Estimates for ideal, clean interfaces

Q: What does ML-estimated r2SCAN+rVV10 give for a bcc Nb (110)/cubic CeO2 (110) junction (remark: this method failed a lab check: work of separation)?
A: The ideal work of separation is 2.72 J/m².

Task: estimate the ML-estimated r2SCAN+rVV10 result for a hexagonal LaZn5 (11-21)/orthorhombic Nb2C (100) junction.
Answer: ideal work of separation 3.48 J/m²

Q: What does ML-estimated r2SCAN+rVV10 give for a cubic Ti2C (111)/α-MoB (001) junction?
A: The ideal work of separation is 5.43 J/m².

Q: What does ML-estimated r2SCAN+rVV10 give for a TiSi2 (001) [Cmcm]/rhombohedral SrZrN2 (10-14) junction (remark: this method failed a lab check: work of separation)?
A: The ideal work of separation is 1.23 J/m².

Q: What does ML-estimated r2SCAN+rVV10 give for Bi(0001) on GaN(11−20) (wurtzite structure) (remark: this method failed its lab check)?
A: The ideal work of separation is 0.57 J/m².

Q: What does ML-estimated r2SCAN+rVV10 give for Fm-3m Cu(100) on Fdd2 Y3Ge5(011)?
A: The ideal work of separation is 2.4 J/m².

Q: What does ML-estimated r2SCAN+rVV10 give for a D0a TaNi3 (010)/hexagonal Re (0001) junction?
A: The ideal work of separation is 5.02 J/m².

Q: What does ML-estimated r2SCAN+rVV10 give for a hexagonal Re (10-10)/fcc Al (110) junction?
A: The ideal work of separation is 3.88 J/m².

Task: estimate the ML-estimated r2SCAN+rVV10 result for an orthorhombic ZrGe2 (021)/antifluorite Rh2P (110) junction.
Answer: ideal work of separation 2.74 J/m²

Task: estimate the ML-estimated r2SCAN+rVV10 result for an orthorhombic Ir2Si (001)/rock-salt LiF (100) junction (remark: this method failed a lab check: work of separation).
Answer: ideal work of separation 0.33 J/m²

Q: What does ML-estimated r2SCAN+rVV10 give for a tetragonal CoPt (001)/monoclinic SrGa4O7 (110) junction (remark: this method failed a lab check: work of separation)?
A: The ideal work of separation is 1.81 J/m².

Q: What does ML-estimated r2SCAN+rVV10 give for Cmcm LaRh(001) on Im-3m Ta(110)?
A: The ideal work of separation is 3.13 J/m².

Task: estimate the ML-estimated r2SCAN+rVV10 result for a bcc Mo (110)/hexagonal AuSn (10-10) junction.
Answer: ideal work of separation 2.85 J/m²

Q: What does ML-estimated r2SCAN+rVV10 give for an orthorhombic YSi (001)/orthorhombic NiGe (011) junction?
A: The ideal work of separation is 2.35 J/m².

Q: What does ML-estimated r2SCAN+rVV10 give for a bcc Nb (110)/L12 VRh3 (111) junction?
A: The ideal work of separation is 5.01 J/m².

Q: What does ML-estimated r2SCAN+rVV10 give for a rhombohedral PdCoO2 (01-15)/tetragonal Ni2B (110) junction?
A: The ideal work of separation is 3.41 J/m².

Q: What does ML-estimated r2SCAN+rVV10 give for a hexagonal Re (10-11)/cubic ScS (100) junction?
A: The ideal work of separation is 2.35 J/m².

Task: estimate the ML-estimated r2SCAN+rVV10 result for C2/m CoGe(100) on R-3c ZnCO3(10-14) (remark: this method failed a lab check: work of separation).
Answer: ideal work of separation 0.49 J/m²

Q: What does ML-estimated r2SCAN+rVV10 give for I4/mmm Pt2Si(112) on Pnma NiSi(001)?
A: The ideal work of separation is 2.86 J/m².

Q: What does ML-estimated r2SCAN+rVV10 give for a B27-TiB (101)/wurtz-stannite Cu2ZnSiS4 (010) junction (remark: this method failed a lab check: work of separation)?
A: The ideal work of separation is 2.52 J/m².

Task: estimate the ML-estimated r2SCAN+rVV10 result for Cr(110) on YF3(010) (β-YF3 structure) (remark: this method failed a lab check: a work of adhesion's change between two substrates).
Answer: ideal work of separation 0.77 J/m²

Task: estimate the ML-estimated r2SCAN+rVV10 result for a TaN (10-10) [P-6m2]/orthorhombic BaPbO3 (121) junction (remark: this method failed a lab check: work of separation).
Answer: ideal work of separation 2.23 J/m²

Q: What does ML-estimated r2SCAN+rVV10 give for a hexagonal Pr (0001)/hexagonal Hf3Al3C5 (0001) junction?
A: The ideal work of separation is 2.5 J/m².

Q: What does ML-estimated r2SCAN+rVV10 give for a rhombohedral MoB2 (10-14)/hexagonal TaB2 (10-12) junction?
A: The ideal work of separation is 3.12 J/m².